Estimated by a model fitted to DFT

crystal & symmetry & system & functional & association energy for Fermi level in the middle of the gap (energy cost of separating the pair) [eV] \\
\hline
4H-SiC & P63mc & C on Si's site next to Ge on C's site & ML-HSE06 & 1.46 \\